Values estimated by a neural network for known or invented materials

ML-r2SCAN+rVV10 gives Ca3YTe4 (R-3m) an E_f of -1.8 eV atom⁻¹.

ML-r²SCAN predicts that AuSn5Ge (F-43m) has an estimated VBM–CBM gap of 0.0 eV.

ML-HSE06 predicts that K12La9Ti4Bi3S32 (P2/c) has an estimated VBM–CBM gap of 2.5 eV.

ML-r²SCAN predicts that a neutral V_Fe center in LaFe9Si4 (I4/mcm) (Fe-rich) has an E_form of 1.3 eV.

ML-r²SCAN gives LaV6Se8 (P4/m) a bulk elastic modulus of 63 GPa.

ML-r2SCAN+U predicts that CaMg30ZnO32 (P1) has a shear modulus μ of 123 GPa.

ML-r²SCAN predicts that Ru in the Al matrix (T = 400 K) has a GB segregation free energy of -0.5 eV.

ML-r²SCAN predicts that TbRuSbO6 (P312) has a hole mass of 4 m_0.

ML-r²SCAN predicts that Ge solute in hcp Co at 400 K has a GB segregation free energy of -0.3 eV.

ML-HSE06 predicts that a neutral V_Mn center in MnAl2Te4 (I-4) (Mn-rich) has an E_form of 2.6 eV.

ML-r2SCAN+rVV10 with HSE06 band edges predicts that O on Sb's site in Ba3SbN (P63/mmc) (remark: further charges may be stable) has a trap level E_t − E_v (0/1+) of 0.8 eV.

ML-HSE06 + spin-orbit coupling predicts that Zn0.8125Cd0.1875S0.625Te0.375/Al0.75Ga0.25As0.875Sb0.125, pseudomorphic on GaAs(001) (remark: this method failed a lab check) has a valence band offset (Zn0.8125Cd0.1875S0.625Te0.375 relative to Al0.75Ga0.25As0.875Sb0.125) of -0.4 eV.

ML-r2SCAN+rVV10 with HSE06 band edges predicts that TiN(001) bonded to wolframite-type MgWO4(−111) has an E_c − E_F at the interface of 0.4 eV.

ML-r2SCAN, from the Fermi surface gives Ho2V3 (Imm2) a directionally averaged Drude plasma energy of 1.7 eV.

ML-HSE06 gives CsLiPb2Cl6 (P1) an estimated VBM–CBM gap of 3.9 eV.

ML-r2SCAN+rVV10 predicts that Cs2LiInBr6 (Fm-3m) has an E_f of -1.6 eV atom⁻¹.

ML-r²SCAN gives Rb2Ba7Na14SrH16 (P-3m1) a bulk elastic modulus of 12 GPa.

ML-r2SCAN+rVV10 predicts that the Pnma LaLuO3(100)/R-3 Te4O9(0001) interface (remark: this method failed a lab check) has an interface separation energy of 0.9 J m⁻².

ML-r²SCAN predicts that Y2Mg5Ga (Cmcm) has a bulk elastic modulus of 47 GPa.

ML-r²SCAN gives LaY8SnS12 (P-62m) an E_f of -2.2 eV atom⁻¹.

ML-r²SCAN predicts that a stack with a mixed oxide of dysprosium (75%) and lutetium (25%) between amorphous SiO2 and amorphous HfO2 (remark: a learned potential made the glass; this method failed a lab check; the HfO2 is largely crystalline) has a ΔV_T of -0.35 V.

ML-r²SCAN gives Sc3Mg2CoGe3 (Amm2) an E_f of -0.6 eV atom⁻¹.

ML-r2SCAN+rVV10 with HSE06 band edges gives the RuAl(110)–PtSe2 monolayer interface (remark: this method failed a lab check) an E_c − E_F at the interface of 1.1 eV.

ML-r²SCAN gives Tm3MgIr4 (R-3m) a bulk elastic modulus of 156 GPa.

ML-r²SCAN predicts that Ce10Ta3As3S25 (Imm2) has an E_f of -1.8 eV atom⁻¹.

ML-r2SCAN+rVV10 gives amorphous Si0.47C0.53:H (34 at.% H, ρ = 1.889 g/cm³) (remark: a learned potential made the glass) a Young's modulus (Y) of 102 GPa.

ML-r2SCAN+rVV10 with HSE06 band edges predicts that Pnnm RuAs2(010) on a P-3m1 MgCl2(0001) substrate has a valence band offset (RuAs2 relative to MgCl2) of 3.3 eV.

ML-r²SCAN gives La3Zn3Ge2 (Pnma) an estimated VBM–CBM gap of 0.0 eV.

ML-r2SCAN+rVV10 with HSE06 band edges gives a Cmcm YGe3(001)/I4/mmm Sr2ZnN2(001) Schottky contact, fit 3 (remark: this method failed a lab check) an E_c − E_F at the interface of 0.6 eV.

ML-r²SCAN gives LaInO3 (Pm-3m) an E_f of -2.6 eV atom⁻¹.

ML-r²SCAN predicts that InAs(110) contacted by ScGa2 has an interfacial energy of 0.3 J m⁻².

ML-r²SCAN gives the (111) surface of PrRh2B2 (Fmmm) a γ_surf of 1.6 J m⁻².